ML estimates for possibly hypothetical materials

TiO2(001) (anatase structure) covered by Cu(111); ML-r2SCAN+rVV10 with HSE06 band edges; Schottky barrier height for electrons: 0.2 eV
Si2N2O(110) (sinoite type) covered by CoAl(110); ML-r2SCAN+rVV10 with HSE06 band edges; Schottky barrier height for electrons: 4.1 eV
LaOBr(001) (matlockite type) covered by Li(110); ML-r2SCAN+rVV10 with HSE06 band edges; Schottky barrier height for electrons: 0.5 eV
LaOBr(001) (matlockite type) covered by Cu(001); ML-r2SCAN+rVV10 with HSE06 band edges; Schottky barrier height for electrons: 1.3 eV
Sn(100) on Ca-ended CaTiO3(010) (orthorhombic perovskite structure); ML-r2SCAN+rVV10 with HSE06 band edges; Schottky barrier height for electrons: 0.8 eV
Al2O3(11−20) (corundum structure) covered by Pd(001); ML-r2SCAN+rVV10 with HSE06 band edges; Schottky barrier height for electrons: 3.8 eV
CeO2(111) (fluorite type) covered by Cr(110); ML-r2SCAN+rVV10 with HSE06 band edges; Schottky barrier height for electrons: 0.6 eV
Li2O(110) (antifluorite type) covered by Na(110); ML-r2SCAN+rVV10 with HSE06 band edges; Schottky barrier height for electrons: 2.7 eV